The ML-estimated Knoop hardness of Dy2Pb2O7 equals 20.0 GPa.
In Nb2PtC, ML-estimated ΔH_f is -0.64 eV/at..